1. AgBr (100) on Ba3P2O8 (0001): ML-r²SCAN+rVV10 (remark: this method failed a lab check) work of separation per unit area 0.40 J m-2
2. trigonal SiO2 (01-11) on KMnF3 (100): ML-r²SCAN+rVV10 (remark: this method failed a lab check) work of separation per unit area 1.43 J m-2
3. Fddd TiSi2(010) on Imm2 Cu2GeTe3(010), fit 2: ML-r²SCAN+rVV10 (remark: this method failed a lab check) work of separation per unit area 1.30 J m-2
4. K2PtS2 (011) on ZnIn2Te4 (001), lattice match 2: ML-r²SCAN+rVV10 (remark: this method failed a lab check) work of separation per unit area 0.59 J m-2
5. Ta2Ni (211) on BaSe (100): ML-r²SCAN+rVV10 (remark: this method failed a lab check) work of separation per unit area 1.38 J m-2
6. HfN (100) on CuMnAs (100): ML-r²SCAN+rVV10 (remark: this method failed a lab check) work of separation per unit area 2.01 J m-2
7. As2Te3 (001) on ZnO (11-20): ML-r²SCAN+rVV10 (remark: this method failed a lab check) work of separation per unit area 0.50 J m-2
8. monoclinic Al2O3 (100) on PrCa2 (110) [Fd-3m]: ML-r²SCAN+rVV10 (remark: this method failed a lab check) work of separation per unit area 0.93 J m-2
9. Fm-3m BaS(100) on Pnma TaVO5(100): ML-r²SCAN+rVV10 (remark: this method failed a lab check) work of separation per unit area 0.39 J m-2
10. YN (100) on VN (100): ML-r²SCAN+rVV10 (remark: this method failed a lab check) work of separation per unit area 1.20 J m-2
11. SrZnF4 (101) on CuGaS2 (101): ML-r²SCAN+rVV10 (remark: this method failed a lab check) work of separation per unit area 0.97 J m-2
12. R-3m BaGeF6(01-12) on P-3m1 MgCl2(0001): ML-r²SCAN+rVV10 (remark: this method failed a lab check) work of separation per unit area 0.23 J m-2
13. Nb3Si (110) on Sr3BiN (110): ML-r²SCAN+rVV10 (remark: this method failed a lab check) work of separation per unit area 1.73 J m-2
14. P63/m Ti3Se4(10-10) on P63/mmc Mg(0001): ML-r²SCAN+rVV10 (remark: this method failed a lab check) work of separation per unit area 0.98 J m-2
15. R3m MoS2(0001) on R-3m RbLaO2(10-14): ML-r²SCAN+rVV10 (remark: this method failed a lab check) work of separation per unit area 0.39 J m-2
16. Mo3Ga (100) on MoSe2 (0001): ML-r²SCAN+rVV10 (remark: this method failed a lab check) work of separation per unit area 1.31 J m-2